Estimates, from a fitted model

Table. ML-estimated atomic volume Ω [Å³ per atom].
As₄H₈BaO₇, 13.23
AgNb₃, 17.77
KNiO3, 14.00
Ca₃HoB₃O₉, 12.08
Rb₀.₉₅K₀.₀₅BiS₂O₈, 14.47
K₅Cd₄Sn₅H₄S₁₇N, 25.1
CsCu₂BN₂H₂O₁₀, 12.18
Sm4Co3Ge16, 18.54
PrLiSe₂, 24.4
Al10Fe4HfNdSi7, 14.95
CsDyCdTe3, 37.0
NaDyH₂C₂SO₉, 11.47
Rb3LiGe4W6, 23.2
C2/c Si₃MoH₅Br₄O₃, 18.84
C2/c CdH₂C₄Nb₂O₂, 11.91
Al4AsCoH6O4, 10.54
NaH₈B₃NF₂, 9.66
CoH₄I₂O₈, 11.75
La₃Al₁₂Co₄, 17.32
Pm3̄m S₃C, 21.6
CaK4Re2HCl13, 26.9
P21/c CsH4C4SO6F3, 12.71
HC₄SCl₃, 16.95
Rb₂SbPO₆, 16.03